These calculated values have been blurred a little, so none is exact.

The predicted binding energy (positive if they attract) (C_Si(+1) + Ti_Si(0) → C_Si–Ti_Si(+1)) for the complex formed by silicon-site carbon and silicon-site titanium in beta-Si₃N₄ (No. 176), using approximate PBE0, is 0.7 eV.
The table lists the approximate hybrid DFT (HSE06) binding energy (positive if they attract) (Si_In(+1) + v_In(+2) → Si_In–v_In(+3)) for the complex formed by indium-site silicon and an indium vacancy defect in bixbyite In₂O₃ (No. 206) (remark: the host may rearrange around Si_In–v_In(+3); v_In(+2) can rearrange into a lower defect; the host may rearrange around v_In(+2)) as about 0.32 eV.
The approximate hybrid DFT (HSE06) functional places the binding energy (positive if they attract) (S_O(0) + Ta_Hf(-1) → S_O–Ta_Hf(-1)) for the complex formed by oxygen-site sulfur and hafnium-site tantalum in monoclinic HfO₂ (No. 14) (remark: a level of S_O–Ta_Hf may be missing) at about 0.6 eV.
We report the approximate hybrid DFT (HSE06) binding energy (positive if they attract) (Sr_Hf(0) + Zr_Hf(0) → Sr_Hf–Zr_Hf(0)) for Sr on Hf's site next to Zr on Hf's site in HfO2 (Pca21) as 0.2 eV.
This section concerns the complex formed by hafnium-site gallium and hafnium-site tantalum in ordered Hf₀.₅Zr₀.₅O₂ (No. 7, long-range-ordered alloy), whose binding energy (positive if they attract) (Ga_Hf(-1) + Ta_Hf(0) → Ga_Hf–Ta_Hf(-1)) in approximate PBE0 is about -0.20 eV.
In the approximate DFT (r2SCAN) description of the complex formed by silicon-site boron and oxygen-site nitrogen in α-quartz SiO₂, the binding energy (positive if they attract) (B_Si(-1) + N_O(0) → B_Si–N_O(-1)) is about 0.1 eV.
Evaluating the binding energy (positive if they attract) (La_Zr(0) + Ta_Hf(+1) → La_Zr–Ta_Hf(+1)) for the complex formed by zirconium-site lanthanum and hafnium-site tantalum in ordered Hf₀.₅Zr₀.₅O₂ (No. 7, long-range-ordered alloy) with approximate hybrid DFT (HSE06) gives 0.22 eV.
The approximate PBE0 number for the binding energy (positive if they attract) (Nb_Zr(0) + H_i(+1) → Nb_Zr–H_i(+1)) of the complex formed by zirconium-site niobium and an interstitial hydrogen atom in monoclinic ZrO₂ is about -0.3 eV.
For the complex formed by sulfur-site chlorine and an interstitial hydrogen atom in zincblende ZnS (No. 216), the binding energy (positive if they attract) (Fermi level at the conduction band's bottom) at the approximate hybrid DFT (HSE06) level of theory is about 0.9 eV.
We consider Ca on Ga's site next to Fe on Ga's site in β-Ga2O3 (C2/m), for which the approximate hybrid DFT (HSE06) binding energy (positive if they attract) (Fermi level at the conduction band's bottom) is about -0.2 eV.
Evaluating the binding energy (positive if they attract) (Be_Ga(-1) + H_i(+1) → Be_Ga–H_i(0)) for the complex formed by gallium-site beryllium and an interstitial hydrogen atom in beta-Ga₂O₃ with approximate DFT (r2SCAN) gives 0.96 eV.
For the complex formed by hafnium-site lanthanum and hafnium-site yttrium in ferroelectric orthorhombic HfO₂, the binding energy (positive if they attract) (La_Hf(-1) + Y_Hf(-1) → La_Hf–Y_Hf(-2)) expected from approximate hybrid DFT (HSE06) is -0.06 eV.
The approximate DFT (r2SCAN) prediction for the binding energy (positive if they attract) (Nb_Zr(0) + v_Zr(-4) → Nb_Zr–v_Zr(-4)) of the complex formed by zirconium-site niobium and a zirconium vacancy defect in monoclinic ZrO₂ (remark: v_Zr can rearrange into a lower defect) is 0.5 eV.
With the approximate hybrid DFT (HSE06) functional, the binding energy (positive if they attract) (Ga_Al(0) + N_O(+4) → Ga_Al–N_O(+4)) for the complex formed by aluminum-site gallium and oxygen-site nitrogen in α-Al₂O₃ (remark: Ga_Al–N_O(+4) may not be converged; N_O(+4) may not be converged) works out to 0.40 eV.
